# Predictions of a model fitted to DFT for materials that may not exist (not calculations)

compound  space group  method  room-temperature resistivity [micro-ohm cm]
TaPd2  I4/mmm  ML-PBEsol + SOC  15.0
MnCdTe3Rh  P4/mmm  ML-DFT-r2SCAN  102
In4Mg9N3  R-3m  ML-DFT-r2SCAN  20.0
divanadium nitride (V2N)  P-31m  ML-DFT-PBEsol  32.0
HfRhGe  I4/mmm  ML-DFT-r2SCAN  39.2
Ca3Si4B6W2  C2/m  ML-DFT-r2SCAN  57
Fe3Ge  Pmmn  ML-DFT-PBEsol  22.4
Zr5Ge2As2  Cmce  ML-PBEsol + SOC  73
Th2Na  I4/mcm  ML-PBEsol + SOC  60
Ir3Pb2Se2  R-3m  ML-PBEsol + SOC  105
FePdPt2  P4/mmm  ML-DFT-PBEsol  5.8
Sr16Lu7Ir7RuO47  Fm-3m  ML-DFT-PBEsol  108
Mn4B  I4/mmm  ML-DFT-PBEsol  75
ScFe3Si2  P6/mmm  ML-DFT-r2SCAN  52
TaTi5Pd6C10  P-3m1  ML-DFT-r2SCAN  51
CaCu2Au2  C2/m  ML-DFT-r2SCAN  9.7
ScPdSn  P-62m  ML-DFT-r2SCAN  40.9
Sc6In2GaAg2Au5  Cmmm  ML-DFT-r2SCAN  42.5
In2B3  Fm-3  ML-DFT-PBEsol  7.8
MnFeP2  P21/m  ML-DFT-PBEsol  65
Ti6AgHg  Pm-3  ML-PBEsol + SOC  74
Sb4PbBi3  P3m1  ML-DFT-r2SCAN  94
AgMgSe2  P4/mmm  ML-DFT-PBEsol  25.2
Ni7Ir  P4/mmm  ML-DFT-PBEsol  7.3